Neural-network predictions for real and hypothetical materials (not calculations).

Calculations on ZrTi3C2S2 (P3m1) with ML-DFT (r2SCAN) yield a predicted E$_{gap}$ of 0.00 eV. With ML-DFT (r2SCAN), we obtain for Ca2ZrGaSn4Rh6 (P-6m2) a room-temperature resistivity of 36.6 μΩ·cm. With ML-r2SCAN with HSE06 band edges, we obtain for a TaV$_{2}$/β-Ga$_{2}$O$_{3}$ (100) stack (remark: this method failed a lab check) an n-type Schottky barrier height of 0.24 eV. With ML-r2SCAN+rVV10, we obtain for amorphous Ba43Al38Ga19 oxide (remark: a learned potential made the glass) a formation energy of -2.98 eV/atom. With ML-r2SCAN+rVV10, we obtain for Cs$_{6}$Ag$_{6}$At$_{2}$Pd$_{2}$Cl$_{16}$F$_{3}$ (C2) a plasma frequency of 1.07 eV. Calculations on InAs0.9375Sb0.0625/In0.5Al0.375Ga0.125As on InP(001) with ML-HSE06 with spin–orbit coupling (remark: this method failed a lab check) yield a conduction band offset ΔE$_{c}$ (positive if lower in the first layer) of 0.54 eV. With ML-HSE06 with spin–orbit coupling, we obtain for an InGaSb (In content 12.5%)/InAsSb (Sb content 12.5%) heterostructure (substrate: InP(110)) (remark: this method failed a lab check) a valence band offset ΔE$_{v}$ (positive if lower in the second layer) of 0.56 eV. With ML-r2SCAN+rVV10, we obtain for Zr$_{2}$Fe$_{4}$ZnAs (P4/mmm) an E$_{f}$ of -0.12 eV/atom. With ML-DFT (r2SCAN), we obtain for Hf2U2Cd3Se2S8 (P1) a m$_{h}$ of 4.8 m_0. With ML-DFT (r2SCAN), we obtain for W at infinite dilution in titanium (P6$_{3}$/mmc) an enthalpy of dissolution of the solute from its elemental form of 0.75 eV. Calculations on ML WSe$_{2}$/RuO$_{2}$ (110) with ML-r2SCAN+rVV10 yield a work of adhesion W$_{adh}$ for rigid separation of 0.42 J m⁻². With ML-r2SCAN+rVV10 with HSE06 band edges, we obtain for Cu$_{3}$Au (111) deposited on Mg-terminated KMgF$_{3}$ (001) an n-type Schottky barrier height of 4.85 eV. Calculations on the (1 0 0) surface plane of NbCoRuZn (F$\bar{4}$3m) with ML-DFT (r2SCAN) yield an E$_{vac}$ − E$_{F}$ of 4.01 eV. With ML-DFT (r2SCAN), we obtain for a-Al–Zr–Hf–Si–O–N (18.9 at.% Al, 15.6 at.% Zr, 5.3 at.% Hf, 1.2 at.% Si, 31.2 at.% O and 27.7 at.% N) (remark: a learned potential made the glass) a dielectric constant κ (static) of 18.7. Calculations on orthorhombic P (010)/antifluorite Li$_{2}$O (111) with ML-r2SCAN+rVV10 (remark: this method failed a lab check) yield a work of separation W$_{sep}$ of 0.33 J m⁻². Calculations on BaIn6Sn2 (P4/mmm) with ML-DFT (r2SCAN) yield a plasma frequency of 5.31 eV.